Machine-learning estimates, not calculations

Q: What does ML-predicted HSE06 give for one Sn atom in place of a host B atom in the first coordination shell of one C atom in place of a host As atom in cubic BAs?
A: The fixed-charge binding energy for C_As(-1) + Sn_B(+1) → C_As–Sn_B(0) is 1.19 eV.

Task: estimate the surrogate HSE06 result for the 1NN complex of Na substituting for Ca with Ag at a site normally held by Ca in CaF2 in Fm-3m.
Answer: complex binding energy, Ag_Ca(+1) + Na_Ca(0) → Ag_Ca–Na_Ca(+1) 0.57 eV

Task: estimate the surrogate HSE06 result for the Cu_In-V_As complex in In0.5Ga0.5As, with In and Ga in alternate (001) planes (the real alloy is mostly random).
Answer: energy gain upon Cu_In(0) + v_As(+1) → Cu_In–v_As(+1) 0.89 eV

Task: estimate the surrogate HSE06 result for the Al_C-Fe_C pair in diamond.
Answer: binding energy (Fermi level at mid-gap) 0.55 eV

Q: What does ML-HSE06 give for an empty O lattice site and Ca at a site normally held by Si side by side in Si2N2O in Cmc21?
A: The binding energy for Ca_Si(0) + v_O(0) → Ca_Si–v_O(0) is 4.16 eV.

Q: What does estimated HSE06 give for the 1NN complex of a single La atom replacing Al with the C_i defect in θ-Al2O3?
A: The equilibrium binding energy at mid-gap is 0.37 eV.

Q: What does ML-predicted HSE06 give for the Al_Ga-Cu_Ga pair in zinc-blende GaAs in F-43m?
A: The binding energy (positive if they attract) (Al_Ga(0) + Cu_Ga(-1) → Al_Ga–Cu_Ga(-1)) is 0.02 eV.

Task: estimate the ML-predicted HSE06 result for a complex of one P atom in place of a host Zr atom and an extra O atom between lattice sites at nearest-neighbour separation in baddeleyite (ZrO2).
Answer: binding energy associated with P_Zr(+1) + O_i(+2) → P_Zr–O_i(+3) 0.4 eV